These calculated values have been blurred a little, so none is exact.

Density functional theory with approximate HSE06 + spin-orbit coupling puts the valence band offset Ev(In₀.₆₂₅Ga₀.₃₇₅As) − Ev(InP) for an InₓGa₁₋ₓAs (x = 0.625)/indium phosphide heterostructure on a (110) InP substrate at 0.50 eV.
Based on approximate HSE06 + spin-orbit coupling, the valence band offset Ev(In₀.₂₅Al₀.₇₅N) − Ev(AlN) for an InₓAl₁₋ₓN (x = 0.25)/aluminum nitride heterostructure on a (0001) GaN substrate (remark: this method failed a lab check: barrier for holes) is estimated at about 0.21 eV.
For K0.5Na0.5NbO3/BaHf0.75Ti0.25O3 on PrScO3(001), the approximate dielectric-dependent hybrid + spin-orbit coupling valence band offset Ev(K₀.₅Na₀.₅NbO₃) − Ev(BaHf₀.₇₅Ti₀.₂₅O₃) is 0.47 eV.
The approximate HSE06 + spin-orbit coupling data give the valence band offset Ev(Al₀.₃₇₅Ga₀.₆₂₅P₀.₆₂₅Sb₀.₃₇₅) − Ev(In₀.₁₈₇₅Al₀.₇₅Ga₀.₀₆₂₅As) for an Al₀.₃₇₅Ga₀.₆₂₅P₀.₆₂₅Sb₀.₃₇₅/In₀.₁₈₇₅Al₀.₇₅Ga₀.₀₆₂₅As heterostructure on a (001) GaAs₀.₆₂₅Sb₀.₃₇₅ substrate as about 0.42 eV.
The table lists the approximate HSE06 + spin-orbit coupling valence band offset Ev(AlAs₀.₇₅Sb₀.₂₅) − Ev(In₀.₁₂₅Al₀.₈₇₅As₀.₃₇₅Sb₀.₆₂₅) for AlAs0.75Sb0.25/In0.125Al0.875As0.375Sb0.625 on In0.5Al0.5As(001) as -0.5 eV.
For a barium titanate/Sr₀.₅Pb₀.₅Hf₀.₇₅Ti₀.₂₅O₃ heterostructure on a (001) Sr₀.₅Pb₀.₅Hf₀.₇₅Ti₀.₂₅O₃ substrate, the approximate dielectric-dependent hybrid + spin-orbit coupling valence band offset Ev(BaTiO₃) − Ev(Sr₀.₅Pb₀.₅Hf₀.₇₅Ti₀.₂₅O₃) is about -0.43 eV.
Estimated valence band offset Ev(β-In₀.₅Ga₁.₅O₃) − Ev(β-In₀.₂₅Ga₁.₇₅O₃) for a β-(InₓGa₁₋ₓ)₂O₃ (x = 0.25)/β-(InₓGa₁₋ₓ)₂O₃ (x = 0.125) heterostructure on a (010) β-In₀.₅Ga₁.₅O₃ substrate (remark: this method failed a lab check: barrier for holes) (approximate dielectric-dependent hybrid + spin-orbit coupling): -0.13 eV.
Approximate HSE06 + spin-orbit coupling predicts the valence band offset Ev(AlSb) − Ev(In₀.₀₆₂₅Ga₀.₉₃₇₅As₀.₀₆₂₅Sb₀.₉₃₇₅) for an aluminum antimonide/In₀.₀₆₂₅Ga₀.₉₃₇₅As₀.₀₆₂₅Sb₀.₉₃₇₅ heterostructure on a (001) AlSb substrate to be -0.70 eV.
[approximate HSE06 + spin-orbit coupling] The valence band offset Ev(Si₀.₇₅Ge₀.₂₅) − Ev(Si₀.₅₉₃₇₅Ge₀.₂₈₁₂₅Sn₀.₁₂₅) for Si0.75Ge0.25/Si0.59375Ge0.28125Sn0.125 on Si0.75Ge0.25(001) is -0.4 eV.
With the approximate HSE06 + spin-orbit coupling functional, the valence band offset Ev(GaN) − Ev(In₀.₁₂₅Al₀.₆₈₇₅Ga₀.₁₈₇₅N) for GaN/In0.125Al0.6875Ga0.1875N on GaN(10−10) (remark: this method failed a lab check: barrier for holes) works out to -0.14 eV.
Within the approximate HSE06 + spin-orbit coupling approximation, the valence band offset Ev(In₀.₁₂₅Ga₀.₈₇₅Sb) − Ev(Al₀.₈₇₅Ga₀.₁₂₅Sb) for In0.125Ga0.875Sb/Al0.875Ga0.125Sb on InAs(001) takes the value about 0.53 eV.
The approximate HSE06 + spin-orbit coupling prediction for the valence band offset Ev(Hg₀.₁₈₇₅Zn₀.₆₂₅Cd₀.₁₈₇₅S₀.₄₃₇₅Se₀.₅₆₂₅) − Ev(Zn₀.₈₁₂₅Mg₀.₁₈₇₅S₀.₁₂₅Se₀.₈₇₅) of a Hg₀.₁₈₇₅Zn₀.₆₂₅Cd₀.₁₈₇₅S₀.₄₃₇₅Se₀.₅₆₂₅/Zn₀.₈₁₂₅Mg₀.₁₈₇₅S₀.₁₂₅Se₀.₈₇₅ heterostructure on a (001) GaAs substrate is about -0.01 eV.
The approximate dielectric-dependent hybrid + spin-orbit coupling number for the valence band offset Ev(β-Al₀.₅Ga₁.₅O₃) − Ev(β-AlGaO₃) of a β-(AlₓGa₁₋ₓ)₂O₃ (x = 0.25)/β-AlGaO₃ heterostructure on a (2̄01) β-AlGaO₃ substrate (remark: this method failed a lab check: barrier for holes) is about -0.04 eV.
Question: For CdS/CdS0.8125Se0.0625Te0.125 on InP(001), what is the valence band offset Ev(CdS) − Ev(CdS₀.₈₁₂₅Se₀.₀₆₂₅Te₀.₁₂₅) in approximate HSE06 + spin-orbit coupling? Answer: -0.39 eV.
System: a zinc telluride/HgₓMg₁₋ₓSe (x = 0.625) heterostructure on a (001) ZnTe substrate; functional: approximate HSE06 + spin-orbit coupling; valence band offset Ev(ZnTe) − Ev(Hg₀.₆₂₅Mg₀.₃₇₅Se): about 0.4 eV.
For the valence band offset Ev(Hg₀.₃₁₂₅Mg₀.₆₈₇₅Se) − Ev(MgSe) for a HgₓMg₁₋ₓSe (x = 0.3125)/magnesium selenide heterostructure on a (001) InP substrate, the approximate HSE06 + spin-orbit coupling value is about 0.59 eV.
The approximate HSE06 + spin-orbit coupling data give the valence band offset Ev(Al₀.₀₆₂₅Ga₀.₉₃₇₅As) − Ev(Al₀.₃₇₅Ga₀.₆₂₅As) for Al0.0625Ga0.9375As/Al0.375Ga0.625As on GaAs(001) as 0.20 eV.
